Output of a DFT surrogate for possibly hypothetical materials (not calculations).

ML-r2SCAN+rVV10 predicts that monoclinic Cd3Mg3TeSe4S [Cc] (at 300 K) has a κ-weighted median phonon relaxation time of 53 ps.
ML-r2SCAN+rVV10 predicts that W2C (101) grown on SnO2 (100) has a minimum interfacial distance of 1.9 angstrom.
ML-r²SCAN predicts that the trigonal ZrInKCl6(0001) surface [P-31c] (from the bulk band edges) has a conduction band minimum below the vacuum level of 3.4 eV.
ML-r2SCAN shifted to the HSE06 gap gives Mg5(AsO4)3Cl [P63/m] a limiting efficiency of a 0.5-micrometre-thick solar cell based on the direct absorption spectrum of 0 %.